Estimates, from a fitted model

Columns: ML-estimated compression modulus [gigapascals]; ML-estimated atomic volume [Å³]; ML-estimated formation enthalpy [eV/at.]; ML-estimated highest phonon frequency [cm⁻¹]; ML-estimated Young's modulus [GPa]
Nb2FeCa3O9 150, 12.00, -3.0, 795, 173
MgCr2Se4 74, 21.6, -0.9, 313, 71
Rh3Ir2Tl3Ba2F30 31, 14.42, -2.1, 646, 39.7
Fe1.5Co2.5 [Im-3m, #229] 180, 11.64, -0.10, 291, 209
MoNb2Ce3P3O20 80, 13.90, -3.0, 1191, 104
Y2AlC 80, 21.0, -0.54, 516, 125
Zn0.79Ni0.21O 170, 10.17, -1.7, 538, 172
Li2S4O9 15, 14.59, -1.6, 1137, 21.7
CdBr2O6 25, 15.61, -0.33, 839, 37.7
K24Ge136 54, 23.2, -0.08, 264, 76
ZnCoY4 59, 25.1, -0.26, 198, 72
Ba2C 20, 36.2, -0.02, 382, 22.4
Zn3Al2Si3Se12 [Ia-3d, #230] 47, 23.5, -0.8, 471, 65
GeRu2O6 250, 10.17, -1.3, 779, 260
LaNbO7Pr2 120, 14.57, -3.6, 799, 165
Mn2Ce 68, 18.20, -0.13, 266, 83
Ni6Ag 160, 11.76, 0.04, 291, 175
NiTiP 180, 12.48, -1.1, 428, 258
BaDy2TiGe5O16 110, 14.22, -2.6, 936, 128
Cd2Rb2SbI5F14 19, 21.9, -1.9, 558, 22.7
Fe3SrO7 100, 12.20, -1.8, 739, 111
Sc0.8Zr0.2F3.4 72, 14.26, -4.2, 624, 112
FeBrSe 21, 23.6, -0.55, 299, 32.1
V2Ca [Fd-3m, #227] 77, 19.54, 0.13, 289, 65